{"compound": "intermetallic InCo₂Ni₂Ag", "space_group": "#156", "method": "ML-r²SCAN", "unscreened plasma energy of free electrons [eV]": 5.58}
{"compound": "ScPd₂Ge₂ (scandium palladium germanide)", "space_group": "#139", "method": "ML-r²SCAN", "unscreened plasma energy of free electrons [eV]": 5.17}